These calculated values have been blurred a little, so none is exact

bixbyite Y2O3, diffusion of oxygen-site chlorine via oxygen vacancies, 1+ charge state / approximate r2SCAN meta-GGA (remark: At the highest saddle the closed shell isn't the lowest electronic state; If the spin changes on the way, to 2 unpaired electrons, the barrier in r2SCAN could be as low as 2.29 eV) / E_mig for 3D diffusion: 2.4 eV
zinc-blende BN, interstitial arsenic diffusion, 1- charge state / approximate r2SCAN meta-GGA / E_mig for 3D diffusion: 6.68 eV
ZnO [P63mc], N migration by the interstitial mechanism, wurtzite, charge +1, unpaired electrons: 2 / approximate r2SCAN meta-GGA / E_mig for 3D diffusion: 2.47 eV
Ta [Im-3m], Ag migration by the vacancy mechanism, bcc, on Ta's site, paired with a vacancy of Ta / approximate r2SCAN meta-GGA / E_mig for 3D diffusion: 1.15 eV
C [Fd-3m], N migration by the vacancy mechanism, diamond-cubic, on C's site, paired with a vacancy of C, charge 0, unpaired electrons: 1 / approximate r2SCAN meta-GGA / E_mig for 3D diffusion: 5.07 eV
BAs [F-43m], Al migration by the interstitial mechanism, zinc-blende, charge +1 / approximate r2SCAN meta-GGA (remark: In r2SCAN a form with the displaced host atom further from the guest, or the host further rearranged, lies up to 0.7 eV below the lowest compact form) / E_mig for 3D diffusion: 0.6 eV
ZnSe [F-43m], Li migration by the vacancy mechanism, zinc-blende, on Zn's site, paired with a vacancy of Zn, charge -3 / approximate HSE06 hybrid DFT (remark: The guest and the vacancy have formal charges of one sign, so they may repel, and be kept together only by the definition) / E_mig for 3D diffusion: 1.32 eV
corundum Al2O3, diffusion of aluminum-site hafnium via aluminum vacancies, 2- charge state / approximate r2SCAN meta-GGA / E_mig within the (0 0 1) plane: 2.35 eV